Surrogate-model predictions

According to surrogate DFT-r2SCAN, interstitial ruthenium (Ru_i) diffusion in AlAs in F-43m, cubic (zinc-blende, 2+ charge state) has a migration barrier of 1.58 eV.

According to surrogate DFT-HSE06, interstitial palladium (Pd_i) diffusion in Si3N4 in P63/m, hexagonal (β-phase, 1+ charge state) has a migration barrier of 0.36 eV.